ML-r2SCAN with HSE06 band edges gives Ga2AsP(001) covered by Nb5Si3 (remark: this method failed a lab check) a hole barrier of 0.83 eV.
ML-r2SCAN with HSE06 band edges gives SiGe(001) covered by CoSi (remark: this method failed a lab check) a hole barrier of 0.26 eV.
ML-r2SCAN with HSE06 band edges gives GaN(10-10) covered by HfGe2 (remark: this method failed a lab check) a hole barrier of 2.41 eV.
ML-r2SCAN with HSE06 band edges predicts that 6H-SiC(0001) covered by RuB2 (remark: this method failed a lab check) has a hole barrier of 1.73 eV.
ML-r2SCAN with HSE06 band edges gives GaSb(110) covered by Cr3Ge (remark: this method failed a lab check) a hole barrier of 0.21 eV.
ML-r2SCAN with HSE06 band edges gives InAlP2(001) covered by Ta3B4 (remark: this method failed a lab check) a hole barrier of 1.14 eV.
ML-r2SCAN with HSE06 band edges predicts that 6H-SiC(0001) covered by PtGe (remark: this method failed a lab check) has a hole barrier of 1.40 eV.
ML-r2SCAN with HSE06 band edges predicts that InAlAs2(001) covered by ScCo (remark: this method failed a lab check) has a hole barrier of 1.10 eV.
ML-r2SCAN with HSE06 band edges gives Si(111) covered by Y2Au, with W segregated at the interface (remark: this method failed a lab check) a hole barrier of 0.82 eV.
ML-r2SCAN with HSE06 band edges predicts that HfW2 on Si(111), with segregated C (remark: this method failed a lab check) has a hole barrier of 0.69 eV.
ML-r2SCAN with HSE06 band edges gives Si(111) covered by BaGe, with P segregated at the interface (remark: this method failed a lab check) a hole barrier of 0.60 eV.
ML-r2SCAN with HSE06 band edges gives SiGe(110) covered by HfPd3 (remark: this method failed a lab check) a hole barrier of 0.33 eV.
ML-r2SCAN with HSE06 band edges predicts that Ti3Cu4 on InGaAs2(001) (remark: this method failed a lab check) has a hole barrier of 0.66 eV.
ML-r2SCAN with HSE06 band edges gives diamond(111) covered by ScB2 (remark: this method failed a lab check) a hole barrier of 0.97 eV.
ML-r2SCAN with HSE06 band edges predicts that 3C-SiC(110) covered by HfGe2 (remark: this method failed a lab check) has a hole barrier of 1.61 eV.
ML-r2SCAN with HSE06 band edges gives 6H-SiC(0001) covered by Y2Au (remark: this method failed a lab check) a hole barrier of 1.87 eV.